These calculated values have been blurred a little, so none is exact

Formula; Symmetry; Case; Theory; Migration barrier (along [0 1 0]) [eV]
Al2O3; C2/m; In(i) in the +1 charge state, θ-phase; approximate HSE06; 0.9